According to ML-r2SCAN with HSE06 band edges, Na_Ti in alpha-NaTiO(PO4) (under the most favorable growth conditions for the defect) (remark: further charges may be stable) has a formation energy with the Fermi level at midgap of 3.60 eV.
At the ML-r2SCAN+rVV10 with HSE06 band edges level, Al on Mg's site in Mg4Te3S (space group Pmn21) (in the growth that favours it most) (remark: further charges may be stable) shows a formation energy with the Fermi level at midgap of 0.08 eV.
According to an ML model of the study of a defect (r2SCAN+rVV10, against HSE06's band edges), interstitial H in Ge4Te3Se4 (space group P-3) (remark: further charges may be stable) has an E_form (mid-gap Fermi level, growth conditions favoring the defect) of 1.09 eV.
According to ML-r2SCAN with HSE06 band edges, interstitial Mg in Mg2Ge3O8 (space group P21/c) (in the growth that favours it most) (remark: further charges may be stable) has a formation energy with the Fermi level at midgap of 0.88 eV.
According to ML-r2SCAN with HSE06 band edges, N_O in RbTaO3 (space group C2/m, #12) (under the most favorable growth conditions for the defect) (remark: further charges may be stable) has a formation energy with the Fermi level at midgap of 1.67 eV.
According to an ML model of the study of a defect (r2SCAN, against HSE06's band edges), Pt_B in MgB7 (space group Imma, #74) (remark: further charges may be stable) has an E_form (mid-gap Fermi level, growth conditions favoring the defect) of 4.13 eV.
According to an ML model of the study of a defect (r2SCAN+rVV10, against HSE06's band edges), C_i in SnS (space group Cmcm, #63) (remark: further charges may be stable) has an E_form (mid-gap Fermi level, growth conditions favoring the defect) of 3.40 eV.
According to ML-r2SCAN+rVV10 with HSE06 band edges, I_Se in GeAsSe (space group C2/m, #12) (under the most favorable growth conditions for the defect) (remark: further charges may be stable) has a formation energy with the Fermi level at midgap of 1.72 eV.
According to ML-r2SCAN+rVV10 with HSE06 band edges, Ni_Zn in Zn3BeTe4 (space group I-42m, #121) (under the most favorable growth conditions for the defect) (remark: further charges may be stable) has a formation energy with the Fermi level at midgap of 0.58 eV.
According to an ML model of the study of a defect (r2SCAN+rVV10, against HSE06's band edges), Au_i in B2Au18O4F12 (space group P21/c, #14) (remark: further charges may be stable) has an E_form (mid-gap Fermi level, growth conditions favoring the defect) of 1.16 eV.
According to ML-r2SCAN with HSE06 band edges, Va_Mg in BaLa3MgTiO8 (space group P3121, #152) (under the most favorable growth conditions for the defect) (remark: further charges may be stable) has a formation energy with the Fermi level at midgap of -0.27 eV.
At the ML-r2SCAN+rVV10 with HSE06 band edges level, Tb on Ga's site in K6Na3GaSb4 (space group P63/mmc) (in the growth that favours it most) (remark: further charges may be stable) shows a formation energy with the Fermi level at midgap of 1.07 eV.
At the ML-r2SCAN+rVV10 with HSE06 band edges level, Cl_Te in Cd3TeS2 (space group Fdd2, #43) (under the most favorable growth conditions for the defect) (remark: further charges may be stable) shows a formation energy with the Fermi level at midgap of -0.08 eV.
At the ML model of the study of a defect (r2SCAN+rVV10, against HSE06's band edges) level, Cl on Al's site in BeAl2Se4 (space group Fd-3m) (remark: further charges may be stable) shows an E_form (mid-gap Fermi level, growth conditions favoring the defect) of 2.85 eV.
According to ML-r2SCAN+rVV10 with HSE06 band edges, Va_Te in ordered Cd0.5Zn0.5Te (space group R3m, #160) (under the most favorable growth conditions for the defect) (remark: further charges may be stable) has a formation energy with the Fermi level at midgap of 1.52 eV.
According to ML-r2SCAN with HSE06 band edges, H_i in alumotantite (AlTaO4) (under the most favorable growth conditions for the defect) (remark: further charges may be stable) has a formation energy with the Fermi level at midgap of 0.15 eV.